Estimates for ideal, clean interfaces

Pm-3m Sc3InN(110) on Pm-3m LuMg(100); ML-predicted r²SCAN+rVV10; work of interfacial separation: 2.16 J/m2
Mo3Ga(111) (Pm-3n) on CuAu(110) (P4/mmm); ML-predicted r²SCAN+rVV10; work of interfacial separation: 3.6 J/m2
RhTe(10-11) (P63/mmc) on MgAu(100) (Pm-3m); ML-predicted r²SCAN+rVV10; work of interfacial separation: 2.46 J/m2
W(100) (Pm-3n) on ZrO2(100) (Pca21); ML-predicted r²SCAN+rVV10 (remark: this method failed a lab check: work of separation); work of interfacial separation: 2.9 J/m2
F-43m NiMnSb(110) on Fm-3m Cs2PtCl6(110); ML-predicted r²SCAN+rVV10 (remark: this method failed a lab check: work of separation); work of interfacial separation: 0.91 J/m2
Cu3TaS4(100) (P-43m) on CaWO4(001) (I41/a); ML-predicted r²SCAN+rVV10; work of interfacial separation: 0.78 J/m2
HoAs(100) (Fm-3m) on HoS(100) (Fm-3m); ML-predicted r²SCAN+rVV10; work of interfacial separation: 0.97 J/m2
R-3 CaSnO3(01-12) on P63/mmc K3Bi(10-10); ML-predicted r²SCAN+rVV10; work of interfacial separation: 0.6 J/m2
Co2MnGa(110) (Fm-3m) on Nb4O5(100) (P42/nmc); ML-predicted r²SCAN+rVV10; work of interfacial separation: 3.43 J/m2
Cmmm Ta5B6(010) on I4/mcm KInTe2(110); ML-predicted r²SCAN+rVV10 (remark: this method failed a lab check: work of separation); work of interfacial separation: 1.54 J/m2
P42/mnm RuO2(100) on P63/mmc BaAgP(10-10); ML-predicted r²SCAN+rVV10 (remark: this method failed a lab check: work of separation); work of interfacial separation: 1.43 J/m2
Cmcm ZrSi(111) on P63/mmc Sr(10-11); ML-predicted r²SCAN+rVV10; work of interfacial separation: 1.45 J/m2
ZnSiAs2(110) (I-42d) on Sb2S3(100) (Pnma); ML-predicted r²SCAN+rVV10; work of interfacial separation: 0.36 J/m2
P6222 TaGe2(0001) on Fm-3m Mg2Sn(111); ML-predicted r²SCAN+rVV10 (remark: this method failed a lab check: work of separation); work of interfacial separation: 1.7 J/m2
Nb(100) (Im-3m) on GeO2(100) (P42/mnm); ML-predicted r²SCAN+rVV10 (remark: this method failed a lab check: work of separation); work of interfacial separation: 3.91 J/m2
YZn(110) (Pm-3m) on ScAlN2(100) (Pmc21) [wurtzite (11-20)]; ML-predicted r²SCAN+rVV10 (remark: this method failed a lab check: work of separation); work of interfacial separation: 1.95 J/m2
P4/nmm CuMnAs(100) on Pm-3m PdCu3(100); ML-predicted r²SCAN+rVV10; work of interfacial separation: 2.79 J/m2
ScPt3(111) (Pm-3m) on TaTe2(20-1) (C2/m); ML-predicted r²SCAN+rVV10; work of interfacial separation: 1.47 J/m2
Mo3Si(111) (Pm-3n) on ZrTe2(0001) (P-3m1); ML-predicted r²SCAN+rVV10; work of interfacial separation: 1.84 J/m2
CaF2(111) (Fm-3m) on Dy2O2Te(101) (I4/mmm); ML-predicted r²SCAN+rVV10; work of interfacial separation: 0.68 J/m2
Pbca ZnAs(001) on F-43m GaP(100); ML-predicted r²SCAN+rVV10; work of interfacial separation: 0.99 J/m2
TaN(100) (Fm-3m) on ScSb(100) (Fm-3m); ML-predicted r²SCAN+rVV10; work of interfacial separation: 1.28 J/m2
Fm-3m Ir(100) on Pm-3m SrTiO3(110); ML-predicted r²SCAN+rVV10 (remark: this method failed a lab check: work of separation); work of interfacial separation: 1.66 J/m2
TaN(100) (Fm-3m) on PbCl2(100) (Pnma); ML-predicted r²SCAN+rVV10 (remark: this method failed a lab check: work of separation); work of interfacial separation: 1.34 J/m2
Ti2AlN(0001) (P63/mmc) on Ge(111) (Fd-3m); ML-predicted r²SCAN+rVV10 (remark: this method failed a lab check: work of separation); work of interfacial separation: 3.28 J/m2
Cu3Au(111) on top of Al2O3(01−12) (corundum type); ML-predicted r²SCAN+rVV10 (remark: this method failed a lab check: a work of adhesion's change between two substrates); work of separation (WoS): 1.23 J/m2
P63/mmc Hf(10-11) on P-3m1 BaMg2P2(0001); ML-predicted r²SCAN+rVV10 (remark: this method failed a lab check: work of separation); work of interfacial separation: 1.63 J/m2
Al(111) (Fm-3m) on ThNi2(10-10) (P6/mmm); ML-predicted r²SCAN+rVV10; work of interfacial separation: 4.07 J/m2
Pnma CoB(110) on Pm-3m CoGa(110); ML-predicted r²SCAN+rVV10; work of interfacial separation: 3.97 J/m2
Cs(100) (Im-3m) on ZrNi3(0001) (P63/mmc); ML-predicted r²SCAN+rVV10; work of interfacial separation: 1.08 J/m2
WB(001) (I41/amd) on YCuS2(100) (Pnma); ML-predicted r²SCAN+rVV10 (remark: this method failed a lab check: work of separation); work of interfacial separation: 1.23 J/m2
Hf(0001) on top of CuAl2-type Ta2Si(112); ML-predicted r²SCAN+rVV10 (remark: this method has passed no lab check, and failed one on pairs that react); work of separation (WoS): 4.31 J/m2